Neural-network predictions for possibly hypothetical materials (not first-principles results).

Compound, Symmetry, Case, Theory, Result
Ga2Te3, R-3m, (10-14) surface, ML-r²SCAN+rVV10, E_vac − E_F 5.2 eV
La2NiTaOs4, P4/mmm, (312) surface, ML-DFT (r2SCAN), γ_surf 1.4 J m-2
K2PF5, Cmcm, -, ML-DFT (r2SCAN), electron effective mass 1.7 mₑ
TmAgGe, P-62m, (11-21) surface, ML-DFT (r2SCAN), γ_surf 1.3 J m-2